Calculated results with some random noise added

An O substitutional on P in zinc-blende InP (space group F-43m) was studied in approximate HSE06 hybrid DFT, where its transition level above valence band (+1/0) equals 0.59 eV.

Al on Zn's site next to Cl on Te's site in ZnTe (space group F-43m) was studied in approximate HSE06 hybrid DFT (remark: the host may rearrange around Al_Zn–Cl_Te(0); Al_Zn–Cl_Te can rearrange into a lower defect), where its transition level above valence band (+2/0) equals 1.85 eV.

Within approximate HSE06 hybrid DFT, a complex of a N vacancy and a Mn substitutional on Ga in hexagonal GaN is found to have a transition level above valence band (+1/0) of 1.39 eV.

A complex of a Mg substitutional on Ga and a Cd substitutional on Ga in zinc-blende GaP was studied in approximate HSE06 hybrid DFT, where its transition level above valence band (0/-1) equals -0.05 eV.

Within approximate HSE06 hybrid DFT, C on Al's site next to Ca on Al's site in alpha-Al2O3 (space group R-3c) (remark: the host may rearrange around C_Al–Ca_Al(+2)) is found to have a transition level above valence band (+3/+2) of 0.25 eV.

Within approximate HSE06 hybrid DFT, a complex of an In vacancy and a W substitutional on In in ZnGaInO4 (space group P2/m) (ordered alloy phase) is found to have a transition level above valence band (+2/+1) of 1.09 eV.

A complex of an O vacancy and a F substitutional on O in cubic Sc2O3 (space group Ia-3) was studied in approximate HSE06 hybrid DFT, where its transition level above valence band (0/-1) equals 5.63 eV.

Within approximate HSE06 hybrid DFT, a complex of a N substitutional on O and a N substitutional on O in anatase TiO2 (space group I41/amd) (remark: a level of N_O–N_O may be missing) is found to have a transition level above valence band (+2/-2) of 3.23 eV.